## monoclinic ZnCdMgO3 (Cc)
ML-evGW0 results
estimated band-gap energy: 3.30 eV

## orthorhombic FeVZrF8 (Pnnm)
ML-HSE results
estimated band-gap energy: 2.86 eV

## Al4Sb2S2Se (Cc)
ML-HSE results
estimated band-gap energy: 2.03 eV

## tetragonal PbBa4Se5 (I4)
ML-G0W0 with spin-orbit coupling results
estimated band-gap energy: 3.13 eV

## Sc2(O2)F6 (Fmmm)
ML-HSE results
estimated band-gap energy: 5.15 eV

## orthorhombic Ta3NaO8 (Cmmm)
ML-HSE results
estimated band-gap energy: 3.84 eV

## triclinic Mg6GdSr5O11N (P-1)
ML-HSE results
estimated band-gap energy: 2.87 eV

## GdHIF (P-1)
ML-HSE results
estimated band-gap energy: 4.04 eV